Approximate values from a learned model for materials that may not exist (not calculations).

Compound; Symmetry; System; Functional; Remark; Result
LiMnPb2O8; Cmmm; -; ML-r²SCAN; -; formation energy per atom -1.16 eV per atom
KErS2(10-14) (R-3m) on a CaF2(110) (Fm-3m) substrate, lattice match 3; -; -; ML-r²SCAN+rVV10 with HSE06 band edges; 4f levels left out; valence band offset Ev(KErS2) − Ev(CaF2) 4.80 eV
TaS3(10-1) (P2_1/m) covered by Ta(110) (Im-3m); -; -; ML-r²SCAN+rVV10; this method failed a lab check; interface separation energy 3.05 J/m²
CaZr4(VO4)6; R-3; (10-14) surface, from the bulk band edges; ML-HSE06; -; ionization potential (IP) 8.96 eV
Ru(10-11) (P6_3/mmc)/MgAl2O4(110) (Fd-3m) interface; -; -; ML-r²SCAN+rVV10 with HSE06 band edges; this method failed a lab check; φBn 3.47 eV
IrSn2/AlSb(001) metal-semiconductor junction; -; -; ML-r²SCAN with HSE06 band edges; this method failed a lab check; φBn 0.96 eV
Ag4Cl21Hg6Nb3; I4mm, #107; -; ML-r²SCAN+rVV10; -; estimated Eg 0.34 eV
crystalline AlV/amorphous ZrO2; -; -; ML-r²SCAN; a learned potential made the glass; unrelaxed work of adhesion 2.78 J/m²
HgHo2Te4(0 0 1) surface; Cm, #8; -; ML-r²SCAN; -; γ_surf 0.26 J/m²
amorphous silicon hafnium oxynitride (Si0.74Hf0.26O0.8N0.8); -; -; ML-r²SCAN+rVV10; a learned potential made the glass; density 4.67 g cm⁻³
AlRhRuSi4Zn3; P6_3/mmc, #194; -; ML-r²SCAN; -; ħω_p 4.50 eV
NiO48Ru11; P1, #1; -; ML-r²SCAN+rVV10; -; estimated Eg 1.00 eV
Ca2CeO6Ti; P2_1/c, #14; -; ML-r²SCAN; without LO-TO splitting; top zone-centre optical mode 718 1/cm
Mn3S3Sc4Si8; C2/c, #15; -; ML-r²SCAN; -; ħω_p 1.49 eV
P63/mmc WSe2(0001) on I41/amd YPO4(110), fit 2; -; -; ML-r²SCAN+rVV10 with HSE06 band edges; -; valence band offset Ev(WSe2) − Ev(YPO4) 3.85 eV
Cs2HfS4Zn; P-1, #2; -; ML-r²SCAN; -; bulk elastic modulus 16.2 GPa
Cu3La2Sb4Sc; I-42d, #122; point defect In_La; an ML model of the study of a defect (r²SCAN, against HSE06's band edges); further charges may be stable; energy of formation of the defect with the Fermi energy at the gap centre, in the growth limit that favours it 1.34 eV
orthorhombic Sr₂ZnPdO₅; #36; Nd at the Pd position; ML-r²SCAN with HSE06 band edges; "further charges may be stable; 4f levels left out"; (0/-1) acceptor level above the valence band 0.38 eV
BeInN3Si; Cc, #9; -; ML-r²SCAN; -; formation energy per atom -0.88 eV per atom
AgGa2P; R-3, #148; -; ML-r²SCAN; -; estimated Eg 0.00 eV
Hf2Mg3ZrSb6; P4/mmm; -; ML-r²SCAN; -; estimated Eg 0.00 eV
BiCsO3; Pm-3m, #221; -; ML-r²SCAN; -; formation energy per atom -1.13 eV per atom
Au3Bi3Mg2Pt(0 0 1) surface; Pmm2, #25; -; ML-r²SCAN+rVV10; -; WF 4.28 eV
Al3Mn2Pd; P4/mmm, #123; -; ML-r²SCAN; -; estimated Eg 0.00 eV
Fm-3m CoSi2(111) on F-43m BN(100); -; -; ML-r²SCAN+rVV10 with HSE06 band edges; this method failed a lab check; φBn 3.38 eV
junction between BaTi0.5Sn0.5O3 and SrZrO3, (001) orientation, at the in-plane lattice constant of BiGa0.75In0.25O3; -; -; an ML model of a dielectric-dependent hybrid+SOC; this method failed a lab check; conduction band offset Ec(SrZrO3) − Ec(BaSn0.5Ti0.5O3) 0.71 eV
TiMo2Ga4; I4/mmm; -; ML-r²SCAN; -; ħω_p 2.87 eV
Cr3MnPo3Te3; P-31m, #162; -; ML-r²SCAN; -; estimated Eg 0.00 eV
CN2O2Sm2; P-3m1, #164; -; ML-r²SCAN; without LO-TO splitting; top zone-centre optical mode 2124 1/cm
S4Y3; R3m, #160; -; ML-vdW-DF-cx; -; formation energy per atom -2.13 eV per atom
Al5BiSc4; P4_2mc, #105; -; ML-r²SCAN+rVV10; -; formation energy per atom -0.47 eV per atom
F7FeSe; P-3m1, #164; -; ML-r²SCAN+U+rVV10; -; me* 13.4 m_e